Estimates, from a fitted model

compound | ML-estimated energy gap [electron-volts]
BaLu2Tl2Fe2S10: 1.02
Rb2ZnSe2: 3.39
NaSrGaGe3S9: 3.13
Sc0.06Zr2.94S8: 1.99
YAsPbS4: 1.83
K10Zn4Si4S17: 3.86
LiEuSnS4: 1.70
Mg0.96Sn0.04O: 6.56
In1.6Al0.4FeSe4: 1.28
Zn0.714In0.117Ga0.078S: 3.04
Na0.6K0.4AsSe2: 1.92
CsEu2TaO6: 3.62
Tb3NbO7: 3.73
Na2TcF6: 3.30
SiBi6S10: 1.16
Sn0.52Ge0.48S: 1.36